# Learned estimates of DFT results for materials that may not exist (not simulated directly)

Formula & Space group & Functional & Room-temperature resistivity [μΩ-cm] \\
\hline
tetragonal TiMnGa₂ & P4/mmm & ML-r2SCAN meta-GGA & 18.7 \\